Machine-learning estimates, not calculations

{"compound": "orthorhombic ZnO2H2(001) deposited on cubic LiZnN(110)", "method": "ML-estimated r2SCAN+rVV10", "ideal work of separation (W_sep) [J/m2]": 1.73}
{"compound": "cubic Fe3Si(110) deposited on rhombohedral Bi(0001)", "method": "ML-estimated r2SCAN+rVV10", "ideal work of separation (W_sep) [J/m2]": 1.09}
{"compound": "I4/mcm CoSn2(101) on P4/nmm LaOCl(001)", "method": "ML-estimated r2SCAN+rVV10", "remark": "this method failed a lab check: work of separation", "ideal work of separation (W_sep) [J/m2]": 0.24}
{"compound": "tetragonal ZrGeO4(112) deposited on cubic Rb2PtCl6(111)", "method": "ML-estimated r2SCAN+rVV10", "ideal work of separation (W_sep) [J/m2]": 0.39}
{"compound": "orthorhombic Pd2B(110) deposited on cubic BaMoO3(100)", "method": "ML-estimated r2SCAN+rVV10", "ideal work of separation (W_sep) [J/m2]": 1.59}
{"compound": "cubic V(100) deposited on cubic HoTl(110)", "method": "ML-estimated r2SCAN+rVV10", "ideal work of separation (W_sep) [J/m2]": 2.89}
{"compound": "cubic Li(111) deposited on tetragonal HfSiS(001)", "method": "ML-estimated r2SCAN+rVV10", "ideal work of separation (W_sep) [J/m2]": 1.13}
{"compound": "trigonal La2O2S(01-11) deposited on trigonal Cs2PtC2(10-10)", "method": "ML-estimated r2SCAN+rVV10", "ideal work of separation (W_sep) [J/m2]": 0.26}
{"compound": "cubic ScPt3(100) deposited on tetragonal SrS2(112)", "method": "ML-estimated r2SCAN+rVV10", "remark": "this method failed a lab check: work of separation", "ideal work of separation (W_sep) [J/m2]": 1.88}
{"compound": "hexagonal TaSi2(0001) deposited on cubic Li(110)", "method": "ML-estimated r2SCAN+rVV10", "ideal work of separation (W_sep) [J/m2]": 2.05}
{"compound": "cubic RhSi(110) deposited on orthorhombic Ag2BaSnS4(001)", "method": "ML-estimated r2SCAN+rVV10", "remark": "this method failed a lab check: work of separation", "ideal work of separation (W_sep) [J/m2]": 0.97}
{"compound": "Pm-3m HoTl(111) on P63/mmc Mg(0001)", "method": "ML-estimated r2SCAN+rVV10", "ideal work of separation (W_sep) [J/m2]": 1.48}